Neural-network predictions for known or invented materials.

## Ag(111) coating on Mo-terminated tungsten carbide-structured MoC(0001)
ML-r²SCAN+rVV10 results
remark: this method failed a lab check
interfacial work of separation: 3.0 J m-2

## Ga6Pd5Ni6 (space group I4/mmm), (001) surface
ML-RPBE results
energy of hydrogen adsorption with the revised Perdew–Burke–Ernzerhof (RPBE) functional: 0.1 eV

## Sr2Au2Y (space group C2/c)
ML-r2SCAN meta-GGA results
estimated band gap: 0.0 eV

## Zn0.5625Cd0.4375Se/Zn0.4375Cd0.3125Mg0.25S0.125Se0.875 on InP(001)
ML-HSE06 + spin-orbit coupling results
remark: this method failed a lab check
ΔEv (first layer relative to the second layer): 0.2 eV

## Bi3LaSe6 (space group P2_1/m), interstitial H (H_{i}), growth conditions most conducive to defect formation
ML-r²SCAN+rVV10 with HSE06 band edges results
remark: further charges may be stable
formation energy for EF in the middle of the band gap: 1.3 eV

## AlHg2AgTe4 (space group I-4)
ML-r²SCAN+rVV10 results
isotope-pure κph at room temperature, averaged over directions (BTE, r2SCAN): 0.5 W/(m·K)

## Ti6Al2C (space group Fm-3m)
ML-DFT (PBEsol) results
electron-phonon resistivity at 300 K: 134 μΩ-cm

## ScTi2GeBe2 (space group R-3m), (10-14) surface
an ML model of the study of adsorption in HSE06 (starting from r²SCAN's structures) results
HSE06 ΔE_ads(F): -2.8 eV